Neither calculated nor measured, every value below is a machine-learned model's estimate of what the named method would find. Some random noise has been added.

Density functional theory with ML-predicted r2SCAN+rVV10 puts the relaxed work of separation for tetragonal zirconia-structured HfO2(101) coated with Nb(110), with 10.4 atoms of nitrogen per square nanometre at the boundary (remark: this method failed a lab check: a work of adhesion's change between two substrates) at 1.54 J/m2.
For interstitial zirconium at the buried interface of NiB-covered Ge(110) (remark: an idealized interface), ML-predicted DFT (r2SCAN) gives the segregation energy (energy change on moving the dopant from inside the semiconductor to its most stable interface site) as -3.23 eV.
Density functional theory with ML-predicted r2SCAN+rVV10 puts the relaxed work of separation (cost per unit area of detaching the film, with the impurity on the more favourable face) for Ir(001) deposited over an amount of boron equivalent to 0.55 ML on RuO2(110) (remark: this method has passed no lab check, and failed one on pairs that react) at about 2.67 J/m2.
ML-predicted DFT (r2SCAN) best-site segregation energy for the O_i defect at an interface site in the Cr/SiGe(110) stack (remark: an idealized interface): -1.1 eV.
Within the ML-predicted hybrid DFT (HSE06) approximation, the binding energy Eb (energy released on pairing) for neutral pair from neutral constituents for a nearest-neighbor Be_{W}–Va_{W} pair in 2H-tungsten diselenide takes the value about 0.83 eV.
Applied to interstitial Na next to interstitial Pt in zinc-blende SiGe (F-43m, an ordered alloy), ML-predicted hybrid DFT (HSE06) gives the binding energy for neutral pair from neutral constituents (positive means attraction) as 1.4 eV.
We report the ML-predicted hybrid DFT (HSE06) binding energy Eb (neutral defects, energy cost of separating the pair) for a vacancy of In next to Si on Ga's site in InGaZnO4 (P2/m, an ordered alloy) as 2.21 eV.
In ML-predicted hybrid DFT (HSE06), the pairing energy for neutral pair from neutral constituents (> 0 is attractive) associated with an aluminum interstitial defect next to a silver interstitial defect (Al$_\text{i}$–Ag$_\text{i}$) in cubic zinc monoselenide is 0.7 eV.
ML-predicted r2SCAN+rVV10 relaxed separation work (lower of the values for leaving the impurity on the film or on the substrate) for the Ir(111)/B-ended VB2(0001) stack with 5.6 atoms of chlorine per square nanometre between the layers (remark: this method has passed no lab check, and failed one on pairs that react): 0.3 J/m2.
Within the ML-predicted hybrid DFT (HSE06) approximation, the pairing energy (neutral defects, positive if bound) for the (Cd_In + Al_Ga) complex in InGaZnO4 (indium gallium zinc oxide) (P2/m, No. 10, an ordered alloy) takes the value 0.6 eV.
